Rough figures, taken from calculations and perturbed at random

With approximate HSE06, we obtain for the Hf_Y-H_i complex in bixbyite Y2O3 (remark: at or just beyond a band edge in HSE06) a -1/-2 transition level relative to the CBM (downward) of 0.04 eV.